- orthorhombic Ba2ZnSb2(110)/rhombohedral RbHoSe2(11-20) interface, coincidence cell 4: ML-r2SCAN+rVV10 (remark: this method failed a lab check) work of separation 0.54 J m⁻²
- orthorhombic ditungsten carbide (010)/orthorhombic ScAlN2(010) [wurtzite (10-10)] interface: ML-r2SCAN+rVV10 (remark: this method failed a lab check) work of separation 3.31 J m⁻²
- tetragonal copper dialuminide (101)/rhombohedral thallium bismuth telluride (0001) interface: ML-r2SCAN+rVV10 (remark: this method failed a lab check) work of separation 0.56 J m⁻²
- cubic niobium-tin(110)/cubic lithium selenide (110) interface: ML-r2SCAN+rVV10 (remark: this method failed a lab check) work of separation 1.48 J m⁻²
- P63/mmc Pt2B(10-10) on F-43m AlP(110): ML-r2SCAN+rVV10 (remark: this method failed a lab check) work of separation 2.13 J m⁻²
- cubic gallium arsenide (110)/cubic TbHg(110) interface: ML-r2SCAN+rVV10 (remark: this method failed a lab check) work of separation 1.86 J m⁻²
- cubic silver oxide (110)/C-type dysprosium oxide (110) interface: ML-r2SCAN+rVV10 (remark: this method failed a lab check) work of separation 1.62 J m⁻²
- tetragonal manganese dioxide (100)/face-centered cubic silver(111) interface: ML-r2SCAN+rVV10 (remark: this method failed a lab check) work of separation 1.48 J m⁻²
- F-43m InSb(110) on Pmn21 Te2SO7(010): ML-r2SCAN+rVV10 (remark: this method failed a lab check) work of separation 0.16 J m⁻²
- tetragonal InGaP2(100) [zincblende (110)]/wurtzite-derived Zn2PN3(100) interface: ML-r2SCAN+rVV10 (remark: this method failed a lab check) work of separation 0.92 J m⁻²
- P63/mmc WSe2(0001) on I4/mcm FeSn2(110): ML-r2SCAN+rVV10 (remark: this method failed a lab check) work of separation 0.42 J m⁻²
- hexagonal BaAg5(0001)/orthorhombic calcium metaborate (001) interface: ML-r2SCAN+rVV10 (remark: this method failed a lab check) work of separation 0.53 J m⁻²
- hexagonal titanium diboride (0001)/monoclinic bismuth vanadate (010) interface: ML-r2SCAN+rVV10 (remark: this method failed a lab check) work of separation 3.81 J m⁻²
- indium monoselenide (0001) [P6_3/mmc]/tetragonal BaCu2O2(100) interface: ML-r2SCAN+rVV10 (remark: this method failed a lab check) work of separation 0.44 J m⁻²
- P2/c MgWO4(11-1) on R-3m RbLaSe2(10-14): ML-r2SCAN+rVV10 (remark: this method failed a lab check) work of separation 0.62 J m⁻²
- Fm-3m TaN(100) on P-3m1 SrMg2Bi2(0001): ML-r2SCAN+rVV10 (remark: this method failed a lab check) work of separation 1.05 J m⁻²
- tetragonal barium orthostannate (001)/cubic indium antimonide (110) interface: ML-r2SCAN+rVV10 (remark: this method failed a lab check) work of separation 0.36 J m⁻²
- I4/mmm ZrAl3(001) on R-3m CdCN2(01-12): ML-r2SCAN+rVV10 (remark: this method failed a lab check) work of separation 1.42 J m⁻²
- Pm-3m NiAl(110) on R-3m KSmS2(10-14): ML-r2SCAN+rVV10 (remark: this method failed a lab check) work of separation 0.82 J m⁻²
- rhombohedral RbLaSe2(0001)/bcc chromium(110) interface: ML-r2SCAN+rVV10 (remark: this method failed a lab check) work of separation 0.33 J m⁻²
- body-centered tetragonal indium(001)/cubic ceria(111) interface: ML-r2SCAN+rVV10 (remark: this method failed a lab check) work of separation 0.82 J m⁻²
- I4/mmm Sr2TiO4(001) on Fm-3m Au(111), fit 2: ML-r2SCAN+rVV10 (remark: this method failed a lab check) work of separation 0.81 J m⁻²
- hexagonal ScAl3C3(0001)/rhombohedral yttrium oxyfluoride (0001) interface: ML-r2SCAN+rVV10 (remark: this method failed a lab check) work of separation 0.71 J m⁻²
- P21/m HfTe3(001) on Fm-3m SrO(100): ML-r2SCAN+rVV10 (remark: this method failed a lab check) work of separation 0.40 J m⁻²
- tetragonal barium titanate (100)/cubic ScAuSn(110) interface: ML-r2SCAN+rVV10 (remark: this method failed a lab check) work of separation 1.65 J m⁻²
- P-3m1 ZrSe2(0001) on P2/c YTaO4(001): ML-r2SCAN+rVV10 (remark: this method failed a lab check) work of separation 0.36 J m⁻²
- F-43m ZnS(110) on Pm-3m NdHg(110): ML-r2SCAN+rVV10 (remark: this method failed a lab check) work of separation 1.58 J m⁻²
- trigonal platinum diselenide (0001)/cubic titanium nitride (100) interface, coincidence cell 2: ML-r2SCAN+rVV10 (remark: this method failed a lab check) work of separation 0.91 J m⁻²
- cubic lanthanum hexaboride (111)/WC-type molybdenum phosphide (0001) interface, coincidence cell 3: ML-r2SCAN+rVV10 (remark: this method failed a lab check) work of separation 3.37 J m⁻²
- hexagonal YCu5(10-10)/calcium titanate (100) [Amm2] interface: ML-r2SCAN+rVV10 (remark: this method failed a lab check) work of separation 2.08 J m⁻²
- cubic lithium chloride (100)/monoclinic SrBi2O4(100) interface: ML-r2SCAN+rVV10 (remark: this method failed a lab check) work of separation 0.26 J m⁻²
- CsCl-type TbZn(110)/cubic YZn(110) interface: ML-r2SCAN+rVV10 (remark: this method failed a lab check) work of separation 2.50 J m⁻²